Compound	Symmetry	System	Functional	Remark	Result
monoclinic NaAlHg2Sb6Te10Se3	P2_1/m	-	ML-DFT-r2SCAN	-	electronic dielectric constant 16
amorphous B66Si34 at 1.972 g/cm³	-	-	ML-r2SCAN+rVV10	a learned potential made the glass	Young's modulus E 132 GPa
monolayer ZrS2 on Hf(0001)	-	-	ML-r2SCAN+rVV10 with HSE06 band edges	this method failed a lab check	Schottky barrier height for electrons 0.6 eV
tetragonal Na2CaSiS4	I-4	(3 0 1) slab	ML-DFT-r2SCAN	-	surface energy per unit area 0.5 J/m^2
hexagonal Y (yttrium)	P6/mmm	vacancy-mediated Y self-diffusion, path: the easiest	ML-r2SCAN on a learned potential's paths	-	E_mig 0.6 eV
tetragonal CuSe2 (copper diselenide)	I-42d	-	ML-DFT-HSE06	-	estimated energy band gap 0.0 eV
cubic CoLi2	Fd-3m	-	ML-DFT-r2SCAN	-	bulk elastic modulus 44 GPa
trigonal Ti4CGe2Bi	P-3m1	-	ML-DFT-r2SCAN	-	estimated energy band gap 0.0 eV
F-43m ScPtSb(110) on Cmc21 Si2N2O(110)	-	-	ML-r2SCAN+rVV10 with HSE06 band edges	-	barrier height for holes going from ScPtSb to Si2N2O 3.1 eV
melt-quenched amorphous MgSiAlOx (Mg:Si:Al = 61:33:6)	-	-	ML-DFT-r2SCAN	a learned potential made the glass	formation energy per atom (ΔE_f) -2.9 eV per atom
HfAl3–GaAs(100) interface	-	-	ML-DFT-r2SCAN	-	γ_int 0.9 J/m^2
trigonal Ca6Mg2Al	P-3m1	-	ML-DFT-r2SCAN	-	modulus of elasticity in shear 13 GPa
zinc-blende AlSb(110)/tetragonal CdZnTe2(100) [zincblende (110)]	-	-	ML-r2SCAN+rVV10 with HSE06 band edges	-	barrier height for holes going from AlSb to CdZnTe2 0.4 eV
cubic RuC3	Fm-3m	(1 1 0) slab	an ML model of the study of adsorption in HSE06 (starting from r2SCAN's structures)	-	H adsorption energy (HSE06) -0.4 eV
cubic CdCr2Te4	Fd-3m	(3 1 1) slab	ML-r2SCAN+rVV10	-	surface energy per unit area 0.7 J/m^2
amorphous Si35As26Se39	-	-	ML-r2SCAN with HSE06's shift	a learned potential made the glass; this method failed a lab check	estimated Tauc band gap 1.9 eV
amorphous Si61Hf39 oxynitride with 54% N	-	-	ML-r2SCAN+rVV10	a learned potential made the glass	Young's modulus E 155 GPa
CdS0.3125Se0.6875/Cd0.3125Mg0.6875Se heterostructure, (001) orientation, at the in-plane lattice constant of InP	-	-	ML-HSE06 + SOC	this method failed a lab check	barrier height for electrons going from CdS0.3125Se0.6875 to Cd0.3125Mg0.6875Se 0.8 eV
LaGa0.25Sc0.75O3/LaScO3 on SrZrO3(001)	-	-	an ML model of a dielectric-dependent hybrid + SOC	this method failed a lab check	barrier height for electrons going from LaGa0.25Sc0.75O3 to LaScO3 -0.1 eV
amorphous Si76La24 oxynitride with 20% N	-	-	an ML model of a learned potential	-	mass density (ρ) 3.5 g cm⁻³
Sr2MnAs2	Ibam	at 300 K	ML-r2SCAN+rVV10	-	lattice thermal conductivity κ_pure of isotopically pure material 2.8 W m⁻¹ K⁻¹
orthorhombic HgZnS2	Pmn2_1	H_i center, in the growth that favours it most	ML-r2SCAN with HSE06 band edges	further charges may be stable	formation energy with the Fermi level at midgap 0.9 eV
RuO2–ZnO(000-1) interface	-	-	ML-r2SCAN with HSE06 band edges	this method failed a lab check	Schottky barrier height for electrons 1.3 eV
orthorhombic MgAl3Pd4	Fmmm	-	ML-DFT-r2SCAN	-	bulk elastic modulus 145 GPa
tetragonal Ti7Al3Co10B10	I4_1/amd	(1 1 6) slab	ML-RPBE	-	RPBE ΔE_ads(*C) 1.1 eV
Si0.8125Ge0.1875/Si on Ge(110)	-	-	ML-HSE06 + SOC	this method failed a lab check	barrier height for holes going from Si0.8125Ge0.1875 to Si 0.1 eV
hexagonal Lu5NiPb3	P6_3/mcm	(10-10) slab	ML-DFT-r2SCAN	-	electron work function 4.2 eV
trigonal PdGeIrO6	P-31c	-	ML-DFT-r2SCAN	-	estimated energy band gap 0.0 eV
melt-quenched amorphous Al-Hf-O-N (cation ratio Al:Hf = 56:44, N/(N+O) = 0.47)	-	-	ML-r2SCAN+rVV10	a learned potential made the glass	formation energy per atom (E_form) -2.5 eV per atom
hexagonal YbTc2	P6_3/mmc	(0001) slab	ML-RPBE	-	CO adsorption energy using the revised PBE functional of Hammer, Hansen and Nørskov -2.1 eV
largely disordered WNi electrode on HfO2, with 7 O/nm² at the interface	-	-	ML-DFT-r2SCAN	a learned potential made the glass; this method failed a lab check	metal gate effective work function 4.8 eV
trigonal La6Sc2CuO13	P-3	-	ML-DFT-HSE06	-	estimated energy band gap 3.1 eV